At the ML model of the study of adsorption in HSE06 (starting from r2SCAN's structures) level, a RuZnGe4(110) slab (I4/mcm, tetragonal) shows an adsorption energy of H by HSE06 of -0.2 eV.
According to ML-BEEF-vdW, on RPBE's structures, a V5GaC2(015) slab (Amm2, orthorhombic) has an adsorption energy of CO by BEEF-vdW of -2.4 eV.
According to an ML model of the study of adsorption in HSE06 (starting from r2SCAN's structures), a Ca2Rh6B(111) slab (Fm-3m, cubic) has an adsorption energy of F by HSE06 of -1.1 eV.
According to ML-RPBE, a Mn2Rh7Si3(01-1) slab (P-1, triclinic) has an adsorption energy of N by RPBE of -0.1 eV.
At the ML-RPBE level, a ZrCoSiAs(100) slab (P4/nmm, tetragonal) shows an adsorption energy of S by RPBE of -2.3 eV.
According to ML-RPBE, the (001) surface of CuLu2O4 (P4122) has an adsorption energy of H by RPBE of -1.1 eV.
According to ML-r2SCAN, the (01-12) surface of O5Ta3N8 (R-3m) has an adsorption energy of O by r2SCAN of 1.1 eV.
At the ML-RPBE level, an ordered NiSn0.25Ge0.75(112) slab (P4/mmm, tetragonal) shows an adsorption energy of H by RPBE of -0.2 eV.
At the ML-r2SCAN level, a Ba2Mg5Zn12(10-14) slab (R-3m, rhombohedral) shows an adsorption energy of OH by r2SCAN of -1.7 eV.
At the ML-RPBE level, a PrRu2B2(111) slab (Fddd, orthorhombic) shows an adsorption energy of H by RPBE of -0.7 eV.
At the ML model of the study of adsorption in HSE06 (starting from r2SCAN's structures) level, a La2Mg2FeC8(011) slab (P1, triclinic) shows an adsorption energy of O by HSE06 of -0.7 eV.
At the ML-r2SCAN level, a Hf6Ge(110) slab (P1, triclinic) shows an adsorption energy of CH3 by r2SCAN of -0.5 eV.
According to ML-r2SCAN, a C20H20N4O6S2(11-1) slab (P-1, triclinic) has an adsorption energy of H by r2SCAN of 0.3 eV.
At the ML-RPBE level, an Y5MgSe6(130) slab (C2/m, monoclinic) shows an adsorption energy of CO by RPBE of -0.7 eV.
According to ML-r2SCAN, the (001) surface of ThFe2Au (Pmma) has an adsorption energy of CO by r2SCAN of -1.5 eV.
At the ML-r2SCAN level, a HoPaO4(0001) slab (P-3m1, trigonal) shows an adsorption energy of Cl by r2SCAN of 0.9 eV.
According to an ML model of the study of adsorption in HSE06 (starting from r2SCAN's structures), a Li9Ti20N30(100) slab (C2/m, monoclinic) has an adsorption energy of H by HSE06 of -1.6 eV.
According to ML-RPBE, a PdRh3Au4(104) slab (P4/mmm, tetragonal) has an adsorption energy of CO by RPBE of -1.8 eV.
According to ML-RPBE, a ZrTh(010) slab (Cmcm, orthorhombic) has an adsorption energy of H by RPBE of -0.7 eV.
According to an ML model of the study of adsorption in HSE06 (starting from r2SCAN's structures), the (012) surface of Ni4Ge3Si (P21/m) has an adsorption energy of OH by HSE06 of -0.8 eV.
According to ML-r2SCAN, the (11-20) surface of LuGaO3 (P63cm) has an adsorption energy of H by r2SCAN of 0.6 eV.
According to ML-r2SCAN, a CoW7(211) slab (Im-3m, cubic) has an adsorption energy of H2O by r2SCAN of -0.8 eV.
At the ML-RPBE level, the (0001) surface of Ti10CSb6 (P-31m) shows an adsorption energy of N by RPBE of -2.1 eV.
At the ML model of the study of adsorption in HSE06 (starting from r2SCAN's structures) level, a VCo2Al3(110) slab (P4/mmm, tetragonal) shows an adsorption energy of O by HSE06 of -1.6 eV.
According to ML-RPBE, a FeZn(110) slab (Pm-3m, cubic) has an adsorption energy of H by RPBE of -0.4 eV.
At the ML-BEEF-vdW, on RPBE's structures level, the (0001) surface of GaGeTe (R-3m) shows an adsorption energy of O by BEEF-vdW of 2.2 eV.
According to ML-RPBE, a Co2VAu(110) slab (Fm-3m, cubic) has an adsorption energy of N by RPBE of -1.1 eV.
According to an ML model of the study of adsorption in HSE06 (starting from r2SCAN's structures), a Sc2Co3Cu4(111) slab (Fmmm, orthorhombic) has an adsorption energy of H by HSE06 of -0.8 eV.
According to an ML model of the study of adsorption in HSE06 (starting from r2SCAN's structures), the (113) surface of FeNi6In5 (P4/mmm) has an adsorption energy of S by HSE06 of -1.9 eV.
At the ML-RPBE level, a Mg3Zr2V6H6Ir2(001) slab (C2/m, monoclinic) shows an adsorption energy of C by RPBE of 2.9 eV.
According to ML-RPBE, a ZrPd3Sr4(211) slab (Pm-3n, cubic) has an adsorption energy of O by RPBE of -2.7 eV.
According to ML-r2SCAN, the (110) surface of Ga2GeTe (I-42d) has an adsorption energy of H by r2SCAN of 0.1 eV.